Surrogate-model predictions

formula  space group  case  method  pair binding energy (energy released on pairing) for $\mathrm{v_{Hf}}$[4-] + $\mathrm{vanadium_{i}}$[1-] → ($\mathrm{v_{Hf}}$-$\mathrm{vanadium_{i}}$)[5-] [eV]
polar orthorhombic HfO$_{2}$  Pca2$_{1}$, #29  pair made of a missing Hf atom and interstitial vanadium  surrogate HSE  0.61